None of the values below was calculated or measured; each is a machine-learned estimate of what the named method would yield. Some random noise has been added.

Checked the ML-estimated HSE06 total association energy (energy released when the vacancy and all dopants come together, all species neutral) for a monovacancy with two N and one C substituted in its first shell in Ge (Fd-3m) and got 3.55 eV.
Method: ML-estimated HSE06; property: sequential binding energy (energy with which the preformed neutral cluster holds one further neutral interstitial); structure: a monovacancy with four P substituted in its first shell in silicon after capturing vanadium at an interstitial site; value: 2.3 eV.
For the nearest-neighbour configuration of the Fe_i defect and one Pd atom in an interstitial position in silicon (remark: all defects neutral), the defect-defect binding energy expected from ML-estimated HSE06 is 1.1 eV.
The entry for SiGe (F-43m) containing the As_Ge substitutional defect and Be occupying one Ge site as nearest neighbours records the ML-estimated HSE06 neutral binding energy (referenced to the two isolated neutral defects, positive if pairing is favoured) as 1.4 eV.
Turning to the nearest-neighbour configuration of Bi substituting for Si and an extra Cu atom between lattice sites in SiGe, the ML-estimated HSE06 binding energy (energy released when two neutral defects form a neutral pair) amounts to 0.2 eV.
The short answer is that the ML-estimated HSE06 pair binding energy (energy of the isolated neutral defects minus that of the neutral pair) for the Li interstitial with one Ag atom in an interstitial position as its nearest neighbour in SiGe, ordered as zinc blende (the real alloy is random) is about 0.4 eV.
The neutral-state binding energy obtained with ML-estimated HSE06 for a complex of a single H interstitial and a single Al interstitial at nearest-neighbour separation in SiGe, ordered as zinc blende (the real alloy is random) is about 1.7 eV.
Using ML-estimated HSE06, we find that the neutral complex binding energy for substitutional Sb immediately neighbouring the Zn_i defect in Si (Fd-3m) is 0.4 eV.
The short answer is that the ML-estimated HSE06 total complex binding energy (summed formation energies of the neutral constituents minus that of the neutral cluster) for a vacancy whose nearest neighbours include four Al in Si (Fd-3m) is 4.33 eV.
The stepwise interstitial binding energy that ML-estimated HSE06 assigns to one Ta atom in an interstitial position bound to a vacancy with one Ga on neighbouring lattice sites in germanium (remark: all defects neutral) is about 3.0 eV.
With the ML-estimated HSE06 functional, the complex binding energy (sum of the two neutral formation energies minus that of the neutral pair) for the nearest-neighbour pair of an extra Ti atom between lattice sites and the Ag_i defect in Ge works out to 0.8 eV.
The ML-estimated HSE06 result for the interstitial binding energy (relative to the existing neutral cluster and a distant neutral interstitial, positive if bound) of the Pd interstitial added to the vacancy-dopant cluster Te2V in Ge (Fd-3m) is 1.97 eV.
The short answer is that the ML-estimated HSE06 pair dissociation energy (energy needed to split the neutral pair into isolated neutral defects) for a defect pair in SiGe (F-43m) with Ru occupying one Si site next to the Mn interstitial is 1.6 eV.
ML-estimated HSE06 | the nearest-neighbour configuration of a single Zn interstitial and an extra Ni atom between lattice sites in Si (Fd-3m) | binding energy (drop in energy from two distant neutral defects to one neutral pair) | 1.3 eV
Property: pairwise binding energy; system: germanium with interstitial S sitting right next to one C atom in place of a host Ge atom (remark: all defects neutral); ML-estimated HSE06 value: 1.2 eV.
For Ge containing a single Nb interstitial attached to a vacancy with one C on neighbouring lattice sites, the attachment energy (one extra neutral interstitial joining a neutral cluster, positive if bound) at the ML-estimated HSE06 level of theory is 4.5 eV.
